However they are worded, all statements below give machine-learned estimates of the named method's results, not calculations or measurements. Some random noise has been added.

What does ML-predicted HSE06 give for the pair binding energy (energy of the isolated neutral defects minus that of the neutral pair) of the 1NN complex of the Nb_Mo substitutional defect with the Ge-on-Mo substitution in 1L-MoS<sub>2</sub>? 0.9 eV.
The ML-predicted r²SCAN value of the segregation energy (best interface site versus semiconductor bulk, negative values favour pile-up) for Sb on a host lattice site placed at the NbC-on-Si (001) interface (remark: an idealized interface) is -1.21 eV.
For a system consisting of a complex of an iron interstitial and a substitutional silicon impurity at the titanium site (Fe_i–Si_Ti) in rutile (TiO2), the ML-predicted HSE06 E_bind (neutral defects, positive means attraction) is 0.4 eV.
For Co (0001) on WO<sub>3</sub> (001) with 0.19 ML of F where the two meet (remark: this method failed a lab check: a work of adhesion's change between two substrates), ML-predicted r2SCAN+rVV10 gives the work of separation after relaxation as 1.1 J m-2.
The ML-predicted r²SCAN value of the interfacial work of separation for CuAu (101)/4H-type SiC (11-20) with an amount of H equivalent to 0.44 ML between film and substrate (remark: not checked against measurements) is about 1.1 J m-2.
ML-predicted r2SCAN+rVV10 work of separation (relaxed, with the impurity staying on whichever surface gives the lower energy) for the Rh (111)/LaPO<sub>4</sub> (010) boundary decorated with 5.8e14 Cl atoms per square centimetre (remark: this method failed a lab check: a work of adhesion's change between two substrates): about 0.51 J m-2.
Method: ML-predicted r²SCAN; property: segregation energy per atom (most stable interface position minus a position inside the semiconductor); structure: an interstitial N atom at the interface that Si (110) forms with CaGe (remark: an idealized interface); value: -2.6 eV.
Based on ML-predicted HSE06, the capture energy (drop in energy on adding one neutral interstitial to the neutral cluster) for diamond cubic elemental silicon containing an interstitial Pt atom attached to a vacancy with one B on neighbouring lattice sites is estimated at 5.6 eV.
The ML-predicted HSE06 functional places the binding energy E_b (neutral defects, energy released on pairing) for Ti at an interstitial site complexed with Li at an interstitial site (Ti_i–Li_i) in zinc-blende AlAs (F-43m, no. 216) at about 0.34 eV.
When a defect pair of an interstitial tantalum atom and an interstitial lithium atom in diamond cubic elemental silicon (Fd-3m) is treated with ML-predicted HSE06, the pairing energy for neutral pair from neutral constituents (positive = bound) is about 0.79 eV.
In ML-predicted r²SCAN, the film-substrate work of separation (including relaxation, with the impurity remaining on the surface where it is more stable) associated with the interface between Ir (111) and CaWO<sub>4</sub> (001) containing 6.1 C atoms per square nanometre (remark: not checked against measurements) is 0.2 J m-2.
ML-predicted HSE06 predicts the trapping energy (energy released when the neutral cluster binds one more neutral interstitial) for the complex formed when the Ni interstitial joins a cluster of three Sn substituted next to a vacancy in silicon-I to be 1.6 eV.
The ML-predicted r2SCAN+rVV10 number for the relaxed adhesion energy (work per area to split the interface, minimized over which surface keeps the impurity) of a layer of Tl (0001) on a substrate of LiTaO<sub>3</sub> (10-10) with H at 12.8 atoms per nm² sandwiched between them (remark: this method failed a lab check: a work of adhesion's change between two substrates) is about 0.35 J m-2.
Entry for the C_i defect at the plane of contact between TaGe<sub>2</sub> and Si (001) (remark: an idealized interface): ML-predicted r²SCAN dopant segregation energy (best interface site relative to the semiconductor interior, negative if the interface is preferred) = about -2.4 eV.
ML-predicted HSE06 pair binding energy for neutral pair from neutral constituents (> 0 is attractive) for a substitutional cobalt impurity next to a substitutional fluorine impurity in cubic diamond (C): 5.53 eV.
Based on ML-predicted HSE06, the association energy (neutral pair from neutral constituents, > 0 is attractive) for Agᵢ-Be_Hf in ferroelectric orthorhombic HfO₂ is estimated at 6.9 eV.
Note that the ML-predicted r2SCAN+rVV10 relaxed work of separation for C-ended WC (0001) coated with Pd (111), with C at a dose of 2.3e14 cm^-2 at the boundary (remark: this method has passed no lab check, and failed one on pairs that react) is about 3.5 J m-2.
The ML-predicted r²SCAN functional places the dopant segregation energy (best interface site relative to the semiconductor interior, negative if the interface is preferred) for a single Sb atom replacing Si at the interface of a-ScTaO<sub>4</sub> on SiGe (001) (remark: an idealized interface; a learned potential made the glass) at -1.4 eV.
